Formula & Theory & Remark & ρ [g/cm3] \\
\hline
Zr–La–Al–O–N glass (18.6 at.% Zr, 13.1 at.% La, 7.9 at.% Al, 44.1 at.% O and 16.3 at.% N) & ML-r2SCAN+rVV10 & a learned potential made the glass & 5.4 \\
AsTeSe glass (atomic ratio As:Te:Se = 15:7:78) & ML-r2SCAN+rVV10 & a learned potential made the glass & 4.4 \\
non-crystalline FeNbTi (atomic ratio Fe:Nb:Ti = 48:48:4) & ML-r²SCAN & a learned potential made the glass & 8.0 \\
Zn₂₁Ge₁₁.₃Ga₉.₆O₅₈.₁ glass & ML-r2SCAN+rVV10 & a learned potential made the glass & 5.1 \\